Estimates, from a fitted model

For each compound: ML-estimated static dielectric constant; ML-estimated thermal conductivity λ [W/(cm K)]; ML-estimated mean atomic volume [Å³ per atom]; ML-estimated fusion temperature [K]; ML-estimated bandgap [electronvolts]
MnSrSi₂O₆, 8.4, 0.0293, 12.26, 1517, 5.12
CoCd₂Ti₂O₇, 21.1, 0.0206, 11.61, 1616, 2.48
FePO3, 7.8, 0.0382, 11.43, 1253, 3.26
Bi₀.₇Y₀.₃PO₄, 18.9, 0.0176, 13.29, 1335, 4.19
Tl₄Hf₃Se₁₄ (C2/c, monoclinic), 25.5, 0.0072, 27.1, 1094, 1.08
Mg₀.₄₂Zn₀.₅₈O, 7.5, 0.169, 11.79, 2138, 4.22
Hf₂EuCaO₆, 22.0, 0.0265, 13.22, 2435, 2.65
TaBa₅As₃O₁₅, 12.7, 0.0162, 16.04, 1775, 4.45